According to ML-r²SCAN+rVV10, hexagonal WF₂ (space group P6̄m2, hexagonal) (for T = 300 K) has a median relaxation time τ of the heat carriers of 10.8 ps.

According to ML-r2SCAN, orthorhombic Sr₃Sn₂O₇ (space group Cmcm, orthorhombic) (for T = 300 K) has a median relaxation time τ of the heat carriers of 3.30 ps.

At the ML-r²SCAN+rVV10 level, PtGeS3 (space group C2/m) (at 300 K) shows a median relaxation time τ of the heat carriers of 25.0 ps.

At the ML-r2SCAN level, trigonal AlSnBO₅ (space group P3₁, trigonal) (for T = 300 K) shows a median relaxation time τ of the heat carriers of 21.5 ps.

At the ML-r²SCAN+rVV10 level, rhombohedral SiBi₆Te₁₀ (space group R3̄m, rhombohedral) (for T = 300 K) shows a median relaxation time τ of the heat carriers of 12.9 ps.

According to ML-r²SCAN+rVV10, hexagonal Sr₃AsN (space group P6₃/mmc, hexagonal) (for T = 300 K) has a median relaxation time τ of the heat carriers of 2.44 ps.

According to ML-r2SCAN, orthorhombic CdCa₃S₄ (space group Pmn2₁, orthorhombic) (for T = 300 K) has a median relaxation time τ of the heat carriers of 15.0 ps.

According to ML-r2SCAN, BiPbNO6 (space group P21/m) (at 300 K) has a median relaxation time τ of the heat carriers of 4.3 ps.

According to ML-r2SCAN, cubic pyrochlore Sc₂Ge₂O₇ (for T = 300 K) has a median relaxation time τ of the heat carriers of 4.5 ps.

At the ML-r2SCAN level, monoclinic Mg₄HoO(BO₃)₃ (space group Cm, monoclinic) (for T = 300 K) shows a median relaxation time τ of the heat carriers of 3.39 ps.

At the ML-r2SCAN level, BiGaO3 (space group Pcca) (at 300 K) shows a median relaxation time τ of the heat carriers of 6.9 ps.

According to ML-r²SCAN+U, monoclinic Sr₂Mn₂Zn₃Ge₂O₁₂ (space group Cc, monoclinic) (for T = 300 K) has a median relaxation time τ of the heat carriers of 8.8 ps.